Surrogate-model predictions for known or invented materials (not first-principles results)

We ran ML-r2SCAN on Cu2Ti2O5 (space group Cm) and found that its estimated band gap is 1.1 eV.
When Tl3SrHgAs3O14 (space group P-4m2) is calculated with ML-r2SCAN+rVV10, the estimated band gap is 0.7 eV.
We ran ML-r2SCAN, over all directions on tetragonal DyAgO2 (space group P-42_1m, No. 113) and found that its average electron effective mass is 0.5 m_e.
When orthorhombic CaMn2O2(AsO4)2 (space group Pnma, No. 62) is calculated with ML-HSE06, the estimated band gap is 2.1 eV.
When the (210) surface of CuO2 (space group Pnma) is calculated with ML-r2SCAN+rVV10, the E_vac − E_F is 6.2 eV.
We ran ML-r2SCAN on LaSb4 (space group P21/c) (remark: without LO-TO splitting) and found that its highest-frequency Γ mode without LO–TO splitting is 180 cm⁻¹.
When triclinic C11H17ClO2 (space group P-1, No. 2) (T = 300 K) is calculated with ML-r2SCAN, the monoisotopic lattice thermal conductivity is 1.4 W/m·K.
When P63/mmc Ti2AlC(0001) on Fm-3m K2S(111) is calculated with ML-r2SCAN+rVV10 with HSE06 band edges (remark: this method failed a lab check), the Schottky barrier height for electrons is 0.4 eV.
We ran ML-r2SCAN+rVV10 on Ge3Bi2Te21Mo9 (space group P2/c) and found that its incompressibility is 35 GPa.
We ran ML-DD-RSH-CAM on a vacant oxygen site (VO) in triclinic Pu2Te4O11Cl2 (space group P-1, No. 2) (remark: further charges may be stable) and found that its ε(0/+1) − E_v is 2.8 eV.
We ran ML-r2SCAN+rVV10 on a film of ZnIn2Se4(100) on TlGaAs2(001) (P-4m2) [zincblende (100)], coincidence cell 2 (remark: this method failed a lab check) and found that its work of separation (WoS) is 0.4 J m⁻².
We ran ML-HSE06 on monoclinic CrTi2Se6 (space group C2/m, No. 12) and found that its estimated band gap is 0.0 eV.